Values estimated by a neural network for known or invented materials.

When the a-ZrO2–crystalline Ta3Ir interface is calculated with ML-r²SCAN (remark: a learned potential made the glass; this method failed a lab check), the effective work function (EWF) is 3.8 eV. When CrCO3F4 (space group R-3, No. 148) is calculated with ML-HSE06, the estimated VBM–CBM gap is 2.7 eV.